MgInAsS [P2₁2₁2₁] by ML-DFT-r2SCAN → estimated VBM–CBM gap 1.43 eV
Ba₃Sr₃Pd₄S₂ [P6/mmm] by ML-DFT-r2SCAN → shear modulus 20.0 GPa
α-SrTa₂O₆ (101)/rhombohedral SnSb₂Te₄ (0001) stack by ML-r2SCAN+rVV10 with HSE06 band edges → valence band lineup (SrTa₂O₆ measured from SnSb₂Te₄) -2.08 eV
LaAuS₂ [R-3m] by ML-DFT-r2SCAN → ε_∞ (r2SCAN) 5.20
hexagonal boron nitride (0001) covered by aragonite-type lanthanum borate (011) by ML-r2SCAN+rVV10 (remark: this method failed a lab check) → work of interfacial separation 0.39 J m⁻²
Rh3CuIn4 [P4/mmm] by ML-DFT-r2SCAN → shear modulus 48.3 GPa
film of ScPt₃ on β-Ga₂O₃ (001) by ML-DFT-r2SCAN → interfacial energy σ 0.56 J m⁻²
Al₂VO₃ [P2₁/m] by ML-DFT-r2SCAN → estimated VBM–CBM gap 0.00 eV
Zr2TiN4 [Pna21] by ML-DFT-r2SCAN → heat of formation -1.74 eV atom⁻¹
Ba₃Al₂As₄ [Pnma] by ML-HSEsol → static dielectric constant 17.7
HfP₂S₇ [Fddd] by ML-evGW0 → estimated VBM–CBM gap 3.54 eV
Ba₂CeSbO₆ [C2/m], T/K = 300 by ML-r2SCAN+U → isotopically pure lattice thermal conductivity 1.63 W/(m K)
BaAg₂VSeS₃ [P1] by ML-DFT-r2SCAN (remark: without LO-TO splitting) → highest Γ-point phonon frequency 422 cm⁻¹
Ti₅Al₂Ag₁₀Au₃ [C2], (010) facet by ML-DFT-r2SCAN → adsorption energy E_ads of N at the r2SCAN level -1.73 eV
film of Pt₃In on aluminum nitride (10-10) by ML-DFT-r2SCAN → interfacial energy σ 1.95 J m⁻²
a-Al₀.₇₃Ti₀.₂₁Si₀.₀₆O₁.₆₃₅ by ML-r2SCAN+rVV10 (remark: a learned potential made the glass) → mass density 3.31 g/cm^3